Approximate values from a learned model (not simulated directly):

When amorphous titanium strontium zirconium aluminum oxide (Sr/(Ti+Sr+Zr+Al) = 0.34, Zr/(Ti+Sr+Zr+Al) = 0.1, Al/(Ti+Sr+Zr+Al) = 0.07) is calculated with ML-r2SCAN+rVV10 (remark: a learned potential made the glass), the Young's modulus is 87 GPa.
When amorphous gallium yttrium strontium oxide (Y/(Ga+Y+Sr) = 0.16, Sr/(Ga+Y+Sr) = 0.16) is calculated with ML-r2SCAN+rVV10 (remark: a learned potential made the glass), the Young's modulus is 93 GPa.
When Al–Cu glass (77 at.% Al and 23 at.% Cu) is calculated with ML-r2SCAN (remark: a learned potential made the glass; the modulus is about 15% above a fully relaxed glass's), the Young's modulus is 97 GPa.
When amorphous Si88Fe12 oxynitride with 69% N is calculated with ML-r2SCAN+rVV10 (remark: a learned potential made the glass), the Young's modulus is 195 GPa.
When amorphous Mo44Nb34Ba22 oxide is calculated with ML-r2SCAN+rVV10 (remark: a learned potential made the glass), the Young's modulus is 43 GPa.
When amorphous Al48Ge10Se42 is calculated with ML-r2SCAN+rVV10 (remark: a learned potential made the glass), the Young's modulus is 57 GPa.
We ran ML-r2SCAN+rVV10 on amorphous Si–Sb–Se–S (44 at.% Si, 9 at.% Sb, 33 at.% Se and 14 at.% S) (remark: a learned potential made the glass) and found that its Young's modulus is 31 GPa.
When amorphous Ge–Sb–Te–Se (21 at.% Ge, 12 at.% Sb, 4 at.% Te and 63 at.% Se) is calculated with ML-r2SCAN+rVV10 (remark: a learned potential made the glass), the Young's modulus is 16 GPa.
We ran ML-r2SCAN+rVV10 on amorphous C56Si20N24 at 2.732 g/cm³ (remark: a learned potential made the glass) and found that its Young's modulus is 272 GPa.
When amorphous boron magnesium germanium oxide (Mg/(B+Mg+Ge) = 0.25, Ge/(B+Mg+Ge) = 0.24) is calculated with ML-r2SCAN+rVV10 (remark: a learned potential made the glass), the Young's modulus is 61 GPa.
We ran ML-r2SCAN+rVV10 on amorphous Si:H (36 at.% H, 2.226 g/cm3) (remark: a learned potential made the glass) and found that its Young's modulus is 90 GPa.
We ran ML-r2SCAN+rVV10 on amorphous SiMgON (25.2 at.% Si, 14.8 at.% Mg, 49.8 at.% O and 10.2 at.% N) (remark: a learned potential made the glass) and found that its Young's modulus is 110 GPa.
When amorphous Bi–Ga–Se (8 at.% Bi, 4 at.% Ga and 88 at.% Se) is calculated with ML-r2SCAN+rVV10 (remark: a learned potential made the glass), the Young's modulus is 14 GPa.
We ran ML-r2SCAN+rVV10 on amorphous Ag–Sb–Te–S (35 at.% Ag, 18 at.% Sb, 26 at.% Te and 21 at.% S) (remark: a learned potential made the glass) and found that its Young's modulus is 31 GPa.
We ran ML-r2SCAN+rVV10 on amorphous bismuth lead aluminum oxide (Pb/(Bi+Pb+Al) = 0.35, Al/(Bi+Pb+Al) = 0.12) (remark: a learned potential made the glass) and found that its Young's modulus is 35 GPa.
When amorphous Zr69B27Fe4 is calculated with ML-r2SCAN (remark: a learned potential made the glass; the modulus is about 15% above a fully relaxed glass's), the Young's modulus is 100 GPa.
When Mo–Nb–Mg glass (42 at.% Mo, 35 at.% Nb and 23 at.% Mg) is calculated with ML-r2SCAN (remark: a learned potential made the glass; the modulus is about 15% above a fully relaxed glass's), the Young's modulus is 106 GPa.
We ran ML-r2SCAN+rVV10 on amorphous Hf89Al11 oxynitride with 12% N (remark: a learned potential made the glass) and found that its Young's modulus is 158 GPa.
When amorphous hafnium lutetium tantalum oxide (Lu/(Hf+Lu+Ta) = 0.26, Ta/(Hf+Lu+Ta) = 0.17) is calculated with ML-r2SCAN+rVV10 (remark: a learned potential made the glass), the Young's modulus is 133 GPa.
When amorphous Ti17As59S24 is calculated with ML-r2SCAN+rVV10 (remark: a learned potential made the glass), the Young's modulus is 39 GPa.
We ran ML-r2SCAN+rVV10 on amorphous aluminum hafnium niobium tantalum oxide (Hf/(Al+Hf+Nb+Ta) = 0.27, Nb/(Al+Hf+Nb+Ta) = 0.2, Ta/(Al+Hf+Nb+Ta) = 0.18) (remark: a learned potential made the glass) and found that its Young's modulus is 119 GPa.
When amorphous indium titanium germanium gallium oxide (Ti/(In+Ti+Ge+Ga) = 0.31, Ge/(In+Ti+Ge+Ga) = 0.23, Ga/(In+Ti+Ge+Ga) = 0.12) is calculated with ML-r2SCAN+rVV10 (remark: a learned potential made the glass), the Young's modulus is 102 GPa.
When amorphous silicon titanium boron aluminum oxide (Ti/(Si+Ti+B+Al) = 0.29, B/(Si+Ti+B+Al) = 0.23, Al/(Si+Ti+B+Al) = 0.09) is calculated with ML-r2SCAN+rVV10 (remark: a learned potential made the glass), the Young's modulus is 61 GPa.
We ran ML-r2SCAN+rVV10 on amorphous Sn–Ge–Te–Se (8 at.% Sn, 13 at.% Ge, 17 at.% Te and 62 at.% Se) (remark: a learned potential made the glass) and found that its Young's modulus is 16 GPa.